Properties predicted by machine learning for known or invented materials

Crystal	Symmetry	Functional	Interband contribution to ε_2 at 2 eV
tetragonal Nb2WSn	P4/mmm, no. 123	ML-DFT (r2SCAN)	28.1
tetragonal Hf8Ta3NbAg4C4	P4/mmm, no. 123	ML-DFT (r2SCAN)	18.3
Sr2Rh6Sn5	I4/mmm	ML-DFT (r2SCAN)	15.3
tetragonal Ca4Ti18AlSn4Bi3	P4/mmm, no. 123	ML-DFT (r2SCAN)	18.3
hexagonal CaCu3Mg2	P6/mmm, no. 191	ML-DFT (r2SCAN)	4.88
TiTaNbPd	F-43m	ML-DFT (r2SCAN)	31.3
monoclinic Ti2CoSb	P21/m, no. 11	ML-DFT (r2SCAN)	20.3
cubic YCo4Al	F-43m, no. 216	ML-DFT (r2SCAN)	21.3